Machine-learning estimates, not calculations

formula; theory; remark; work of separation [J/m^2]
Pm-3m ScPd₃ (100) on top of Ibam SiSe₂ (110); surrogate r2SCAN+rVV10; this method failed a lab check: work of separation; 1
Cc Ga2Se3(010) on P3121 GaPO4(0001); surrogate r2SCAN+rVV10; -; 0.7
Pm-3m MgAu (111) on top of P6₃/mmc Cd (0001); surrogate r2SCAN+rVV10; -; 1.5
I-42d AgInS₂ (101) on top of I-42d AgGaSe₂ (101); surrogate r2SCAN+rVV10; -; 0.8
P-3m1 PtSe2(0001) on Pna21 ZnCl2(010); surrogate r2SCAN+rVV10; this method failed a lab check: work of separation; 0.3
Fm-3m Co₂MnSi (111) on top of R-3m BaSiF₆ (11-20); surrogate r2SCAN+rVV10; this method failed a lab check: work of separation; 0.5
Pm-3m YZn (100) on top of Fm-3m Ir (110); surrogate r2SCAN+rVV10; -; 4.8
I4/m Ti₅Se₄ (100) on top of P2₁/m Nb₂Se₃ (10-1); surrogate r2SCAN+rVV10; -; 0.8
P6/mmm AlB₂ (0001) on top of Fm-3m NiSi₂ (111); surrogate r2SCAN+rVV10; -; 1.7
Pm-3m YZn (111) on top of Fm-3m Rh (100); surrogate r2SCAN+rVV10; -; 4.4
Pnma NiGe (001) on top of Fm-3m VN (100); surrogate r2SCAN+rVV10; -; 1.4
Pa-3 PdSb2(110) on Pm-3m CoGa(110); surrogate r2SCAN+rVV10; -; 2
P-31m Ta₂N (0001) on top of Fm-3m Ac (111); surrogate r2SCAN+rVV10; -; 3
R-3m KLaS₂ (10-14) on top of P6₃/mmc BaAgP (10-10); surrogate r2SCAN+rVV10; -; 0.8
P6/mmm YCu₅ (11-21) on top of Fm-3m Ir (100); surrogate r2SCAN+rVV10; -; 4.6
C2/m AlNbO₄ (110) on top of I4/mmm CsAuCl₃ (112); surrogate r2SCAN+rVV10; -; 0.5